melt-quenched amorphous Si0.9Sc0.1O1.698N0.168 by ML-r2SCAN (remark: a learned potential made the glass) → predicted gap with tail states 3.85 eV
amorphous Sb92Sr6Ta2 oxide by ML-HSE06 (remark: a learned potential made the glass) → predicted gap with tail states 3.48 eV
amorphous La60Si40 oxynitride with 9% N by ML-r2SCAN (remark: a learned potential made the glass) → predicted gap with tail states 3.76 eV
amorphous S47Sr40Ta13 oxide by ML-r2SCAN (remark: a learned potential made the glass) → predicted gap with tail states 3.90 eV
melt-quenched amorphous 70TiO2–30SiO2 (mol%) by ML-HSE06 (remark: a learned potential made the glass) → predicted gap with tail states 4.11 eV
amorphous S75P25 oxide by ML-HSE06 (remark: a learned potential made the glass) → predicted gap with tail states 5.34 eV
melt-quenched amorphous 81.7SiO2–10.7Al2O3–7.7La2O3 (mol%) by ML-r2SCAN (remark: a learned potential made the glass) → predicted gap with tail states 4.39 eV
melt-quenched amorphous As55Se45 by ML-HSE06 (remark: a learned potential made the glass) → predicted gap without tail states 2.03 eV
melt-quenched amorphous 68GeO2–26SrO–6TiO2 (mol%) by ML-r2SCAN (remark: a learned potential made the glass) → predicted gap with tail states 3.54 eV
melt-quenched amorphous Si19Ga9S72 by ML-r²SCAN+D3 (remark: a learned potential made the glass) → predicted gap without tail states 2.42 eV
melt-quenched amorphous As12Ge5Te76S7 by ML-HSE06 (remark: a learned potential made the glass) → predicted gap without tail states 1.27 eV
melt-quenched amorphous 66.7SiO2–33.3Y2O3 (mol%) by ML-HSE06 (remark: a learned potential made the glass) → predicted gap with tail states 5.69 eV